Estimated by a model fitted to DFT

Task: estimate the estimated HSE06 result for nitrogen substituting for oxygen paired with a missing hafnium atom in monoclinic HfO2.
Answer: binding energy (positive if they attract) (N_O(+1) + v_Hf(0) → N_O–v_Hf(+1)) 5.13 eV

Q: What does estimated HSE06 give for Cu at an interstitial site and the Ge-on-Zr substitution side by side in monoclinic ZrO2?
A: The energy released by the reaction Ge_Zr(-2) + Cu_i(+1) → Ge_Zr–Cu_i(-1) is 1.06 eV.

Task: estimate the estimated HSE06 result for the Ca_Al-Be_i pair in alpha-Al2O3 (R-3c).
Answer: complex binding energy for total charge -1 0.33 eV

Task: estimate the ML-HSE06 result for a single Cu interstitial adjacent to S substituting for Si in 4H-SiC.
Answer: binding energy of the neutral pair 1.48 eV